Neither calculated nor measured, every value below is a machine-learned model's estimate of what the named method would find. Some random noise has been added.

Turning to an O-on-Se substitution complexed with Na at an interstitial site in 2H-WSe₂ (P6₃/mmc), the ML-predicted HSE06 pair binding energy (> 0 is attractive) for neutral pair from neutral constituents amounts to 1.1 eV.
Result for the Sr–Ru complex (Sr_In–Ru_i) in CuAu-I ordered In0.5Ga0.5As (alloy with ordered site occupancy), ML-predicted HSE06 level, association energy (neutral defects, > 0 is attractive): 1.4 eV.
Estimated binding energy E_b (positive means attraction) for neutral defects for the sulfur interstitial next to scandium incorporated on the aluminum sublattice (S_i–Sc_Al) in θ-Al2O3 (C2/m) (ML-predicted HSE06): 1.22 eV.
The binding energy E_b for neutral pair from neutral constituents (positive = bound) that ML-predicted HSE06 assigns to the complex formed by a S-on-F substitution and a La-on-Ca substitution (SF–LaCa) in calcium fluoride (Fm-3m) is 5.27 eV.
We report the ML-predicted HSE06 binding energy (neutral pair relative to its separate neutral parts, positive if bound) for an adsorbed vanadium atom with Cl on the S sublattice as its nearest neighbour in WS2 monolayer as 3.3 eV.
In this work, the pairwise binding energy for a defect pair in WSe2 monolayer with one N atom adsorbed on the sheet next to Sn substituting for W (remark: all defects neutral) at the ML-predicted HSE06 level is 0.6 eV.
The ML-predicted HSE06 prediction for the binding energy (positive if they attract) (between neutral defects) of Re on W's site next to Sb on S's site in 2H-WS2 (P63/mmc) is 0.7 eV.
